Surrogate-model predictions

Formula	System	Functional	Eb for neutral pair from neutral constituents (positive if bound) [eV]
zincblende silicon carbide	B–K complex (B_Si–K_i)	estimated hybrid DFT (HSE06)	2.82